# A fitted model's guesses (not simulated directly)

Task: estimate the ML-r2SCAN+rVV10 shifted to the HSE06 gap result for Se9H9ClN3 (#4).
Answer: efficiency of an ideal solar cell 0.5 μm thick by direct absorption 16 %

Task: estimate the ML-r2SCAN+rVV10 shifted to the HSE06 gap result for Ge16H16N2O2Ta2 (#15).
Answer: efficiency of an ideal solar cell 0.5 μm thick by direct absorption 21 %

Q: What does ML-r2SCAN+rVV10 shifted to the HSE06 gap give for Hf3Ge5Te12Se2 (P1)?
A: The efficiency of an ideal solar cell 0.5 μm thick by direct absorption is 21 %.

Task: estimate the ML-r2SCAN+rVV10 shifted to the HSE06 gap result for K2(HTe)(SeH) (#6).
Answer: efficiency of an ideal solar cell 0.5 μm thick by direct absorption 1 %

Task: estimate the ML-r2SCAN shifted to the HSE06 gap result for K2Na2SrU3Te2O16 (#3).
Answer: efficiency of an ideal solar cell 0.5 μm thick by direct absorption 2 %

Q: What does ML-r2SCAN+rVV10 shifted to the HSE06 gap give for GdYSeICl4 (P1)?
A: The efficiency of an ideal solar cell 0.5 μm thick by direct absorption is 8 %.

Q: What does ML-r2SCAN+rVV10 shifted to the HSE06 gap give for BaCa2Po3 (#164)?
A: The efficiency of an ideal solar cell 0.5 μm thick by direct absorption is 12 %.

Task: estimate the ML-r2SCAN+rVV10 shifted to the HSE06 gap result for Ba3Ni2Sb6Te6Se20 (#2).
Answer: efficiency of an ideal solar cell 0.5 μm thick by direct absorption 27 %

Task: estimate the ML-r2SCAN+rVV10 shifted to the HSE06 gap result for C18H15IO (#4).
Answer: efficiency of an ideal solar cell 0.5 μm thick by direct absorption 1 %

Q: What does ML-r2SCAN shifted to the HSE06 gap + spin-orbit coupling give for KPaO2Se (#99)?
A: The efficiency of an ideal solar cell 0.5 μm thick by direct absorption is 4 %.

Q: What does ML-r2SCAN+U+rVV10 shifted to the HSE06 gap give for MgCr2F12 (#2)?
A: The efficiency of an ideal solar cell 0.5 μm thick by direct absorption is 6 %.

Task: estimate the ML-r2SCAN+rVV10 shifted to the HSE06 gap result for Tl2CaCeS4 (P2/m).
Answer: efficiency of an ideal solar cell 0.5 μm thick by direct absorption 18 %

Task: estimate the ML-r2SCAN shifted to the HSE06 gap result for Cs3BePb2F13 (#19).
Answer: efficiency of an ideal solar cell 0.5 μm thick by direct absorption 0 %

Task: estimate the ML-r2SCAN+U shifted to the HSE06 gap result for MnAsO4 (#14).
Answer: efficiency of an ideal solar cell 0.5 μm thick by direct absorption 4 %

Q: What does ML-r2SCAN+rVV10 shifted to the HSE06 gap give for KAg2ScBr6 (#146)?
A: The efficiency of an ideal solar cell 0.5 μm thick by direct absorption is 1 %.

Q: What does ML-r2SCAN+rVV10 shifted to the HSE06 gap give for Ba3CaGe4S2 (#2)?
A: The efficiency of an ideal solar cell 0.5 μm thick by direct absorption is 24 %.

Q: What does ML-r2SCAN shifted to the HSE06 gap give for Sr3MgO4 (#167)?
A: The efficiency of an ideal solar cell 0.5 μm thick by direct absorption is 0 %.

Task: estimate the ML-r2SCAN shifted to the HSE06 gap result for LiPt2N3 (#36).
Answer: efficiency of an ideal solar cell 0.5 μm thick by direct absorption 19 %

Q: What does ML-r2SCAN+U shifted to the HSE06 gap give for CaInFeO5 (#14)?
A: The efficiency of an ideal solar cell 0.5 μm thick by direct absorption is 18 %.

Task: estimate the ML-r2SCAN shifted to the HSE06 gap result for Ra6Zn2Cu15Se2F44 (Cc).
Answer: efficiency of an ideal solar cell 0.5 μm thick by direct absorption 7 %

Q: What does ML-r2SCAN shifted to the HSE06 gap give for Tl4Ge2TeO9 (#1)?
A: The efficiency of an ideal solar cell 0.5 μm thick by direct absorption is 1 %.

Task: estimate the ML-r2SCAN shifted to the HSE06 gap result for SrSn(SeO4)3 (P3m1).
Answer: efficiency of an ideal solar cell 0.5 μm thick by direct absorption 0 %

Task: estimate the ML-r2SCAN shifted to the HSE06 gap result for NaScAs4O12 (#14).
Answer: efficiency of an ideal solar cell 0.5 μm thick by direct absorption 0 %

Q: What does ML-r2SCAN+rVV10 shifted to the HSE06 gap give for MgBe3S4 (#216)?
A: The efficiency of an ideal solar cell 0.5 μm thick by direct absorption is 0 %.

Task: estimate the ML-r2SCAN+U shifted to the HSE06 gap result for FeMoS4 (P2/c).
Answer: efficiency of an ideal solar cell 0.5 μm thick by direct absorption 24 %

Q: What does ML-r2SCAN shifted to the HSE06 gap give for HgTeO3 (#2)?
A: The efficiency of an ideal solar cell 0.5 μm thick by direct absorption is 0 %.

Q: What does ML-r2SCAN+rVV10 shifted to the HSE06 gap give for BaSrAsBr (R3m)?
A: The efficiency of an ideal solar cell 0.5 μm thick by direct absorption is 23 %.

Task: estimate the ML-r2SCAN shifted to the HSE06 gap result for Ba7I2F12 (I4/mmm).
Answer: efficiency of an ideal solar cell 0.5 μm thick by direct absorption 0 %

Q: What does ML-r2SCAN shifted to the HSE06 gap give for MgTiAlGaO6 (#12)?
A: The efficiency of an ideal solar cell 0.5 μm thick by direct absorption is 0 %.

Task: estimate the ML-r2SCAN+rVV10 shifted to the HSE06 gap result for LiNa2SbS4 (#82).
Answer: efficiency of an ideal solar cell 0.5 μm thick by direct absorption 1 %

Task: estimate the ML-r2SCAN+U+rVV10 shifted to the HSE06 gap result for NaMnFeCl4 (#11).
Answer: efficiency of an ideal solar cell 0.5 μm thick by direct absorption 0 %

Q: What does ML-r2SCAN+rVV10 shifted to the HSE06 gap give for SrSbAsS2 (P3)?
A: The efficiency of an ideal solar cell 0.5 μm thick by direct absorption is 24 %.